About these data: all values are estimated by a machine-learned model of the named method and are neither calculated nor measured. Some random noise has been added.

Note that the ML-predicted r2SCAN dopant segregation energy (positive if the dopant prefers the semiconductor interior to every interface site) for bismuth on a host lattice site at the Na/Si (110) interface (remark: an idealized interface) is -2.36 eV.
Checked the ML-predicted r2SCAN bulk-to-interface transfer energy (dopant energy at the best interface site minus that in the semiconductor) for a single indium atom replacing Si in the interfacial region of amorphous Sc₀.₆La₀.₄O₁.₅/Si (001) (remark: an idealized interface; a learned potential made the glass) and got about -0.5 eV.
For an Al–vacancy defect pair (Alᵢ–V_W) in 2H-tungsten disulfide (No. 194), the binding energy of the complex for neutral pair from neutral constituents (energy cost of separating the pair) at the ML-predicted HSE06 level of theory is 4.13 eV.
The ML-predicted HSE06 E_bind (isolated defects minus complex) for neutral pair from neutral constituents for interstitial Al next to interstitial Pd in diamond-cubic Ge (Fd-3m) is about 1.2 eV.
The ML-predicted HSE06 result for the interstitial binding energy (relative to the existing neutral cluster and a distant neutral interstitial, positive if bound) of the complex formed when interstitial nitrogen joins a complex of one vacancy and one Be on adjoining lattice sites in diamond-cubic Ge (Fd-3m) is 3.9 eV.
With exchange and correlation described by ML-predicted r2SCAN+rVV10, the relaxed work of separation for MgO (110) (rock salt type) covered first with 12.1 atoms of fluorine per square nanometre and then with Ru (0001) (remark: this method failed a lab check: a work of adhesion's change between two substrates) is 1.9 J/m^2.
Using ML-predicted r2SCAN, we find that the segregation energy (negative when the best interface site is more stable than a site inside the semiconductor) for the antimony-on-Si substitution at an interface site in the Ba/Si (001) stack (remark: an idealized interface) is -1.0 eV.
